Estimates, from a fitted model

Columns: ML-estimated index n; ML-estimated band gap [eV]; ML-estimated Young's modulus [GPa]
Zn0.0493Cd0.9367Te0.755Sb0.259 3.0, 1.08, 41.4
YH4MnI3 2.1, 2.96, 25.6
Nb3Na3B2O12 2.0, 3.76, 129
ZnCs2F4 1.5, 7.54, 33.0
N0.2C0.8 2.1, 3.22, 117
Fe9Sb3TeO24 2.4, 2.27, 232
cubic Zn0.91Co0.04Ba0.006Mn0.024Fe0.04Al1.99O4 [No. 227] 1.8, 4.67, 266
Cd5P3F 3.6, 1.09, 72